The numbers that follow are not calculations or measurements: all are machine-learned estimates of what the specified method would give. Some random noise has been added.

With exchange and correlation described by ML-HSE06, the defect-pair binding energy for interstitial F directly beside a single N atom replacing O in quartz-type GeO2 (remark: all defects neutral) is 2.4 eV.
With exchange and correlation described by ML-HSE06, the neutral-state binding energy for H occupying one N site as a nearest neighbour of a single Zn interstitial in cubic BN is 5.2 eV.
Going by ML-HSE06, the defect-pair binding energy for Zn at a site normally held by Ti paired with Au at an interstitial site at nearest-neighbour distance in SrTiO3 (I4/mcm) (remark: all defects neutral) should be 1.6 eV.
What does ML-HSE06 give for the association energy (energy released on pairing, with all species neutral) of one S atom in place of a host C atom and Ag substituting for C on neighbouring sites in diamond? 2.8 eV.
ML-HSE06 neutral-pair binding energy for interstitial H as a nearest neighbour of H at an interstitial site in tetragonal SrTiO3: 0.85 eV.
Result for the nearest-neighbour pair of one Sn atom in place of a host Sc atom and the V_Sc defect in Sc2O3 (Ia-3), ML-HSE06 level, pair binding energy (neutral charge states, negative if unbound): about 4.31 eV.
Result for a complex of the Sr-on-B substitution and one Zr atom in an interstitial position at nearest-neighbour separation in cubic BN (remark: all defects neutral), ML-HSE06 level, pairwise binding energy: about 5.3 eV.
[ML-HSE06] The binding energy (separated minus paired, all defects neutral) for the C interstitial adjacent to interstitial C in Cu2O is 1.5 eV.
In the ML-HSE06 description of Sc at an interstitial site and Bi substituting for Al on neighbouring sites in wurtzite AlN, the binding energy (cost of moving the two defects far apart, all species neutral) is 0.8 eV.
Within the ML-HSE06 approximation, the binding energy (cost of moving the two defects far apart, all species neutral) for an adsorbed Cr atom with Cu occupying one Te site as its nearest neighbour in monolayer MoTe2 takes the value about 0.7 eV.
